compound  space group  method  plasma energy [eV]
Ca₄Pd₂Au₅  P2/m  ML-r2SCAN  4.29
ScMnNiGe₂  I4̄m2  ML-r2SCAN  3.06
KPd2  P63/mmc  ML-r2SCAN  3.55
Co5Si3  P63/mcm  ML-r2SCAN  2.52
PdPt3Bi4  P-3m1  ML-r2SCAN  6.01
Hf6RhGa5  P6/mmm  ML-r2SCAN  2.85
Zr₂₄Zn₄Pt₃Rh  P4₂/ncm  ML-r2SCAN  2.43
Sc₃Ni₈Sn  P3m1  ML-r2SCAN  2.33
SrTi₃Fe₄Pt₆  P1  ML-r2SCAN  2.40
Y₃Al₄FeCo₅Sn₂  C2/m  ML-r2SCAN  1.93
YNb2Ga4  I4/mmm  ML-r2SCAN  3.59
Gd3Hf6Zn10Fe3Pd2  P4/n  ML-r2SCAN  2.22
Zr₉Ti₄SiNi₂  P4/mcc  ML-r2SCAN  1.80
La₂Pd₃PtSn₂  P3m1  ML-r2SCAN  4.75
Al2SnAs2  P21/c  ML-r²SCAN+rVV10  2.10
Pd₆SbAs₂  P4mm  ML-r2SCAN  4.18